Estimates, from a fitted model

Columns: ML-estimated fundamental gap [electron volts]; ML-estimated formation enthalpy per atom [eV/atom]; ML-estimated high-frequency dielectric constant; ML-estimated melting point [kelvin]
Pnma PbCl0.6Br1.4 is 3.79 -1.1 5.4 657
Cu2GeSeS2 is 1.44 -0.36 9.6 1014
germanium(II) oxide is 1.97 -1.4 6.1 1023
Si0.79Sn0.21 is 0.79 0.02 13.4 1206
Ba3MgPdO6 is 2.26 -2.4 4.41 1792
La3MoO7 is 1.77 -3.3 4.52 2038
Bi2Gd0.95La0.05O4Cl is 2.33 -2.2 5.2 1420
Aea2 K1.96Rb0.04Hg3Sn2S8 is 2.41 -0.64 5.3 875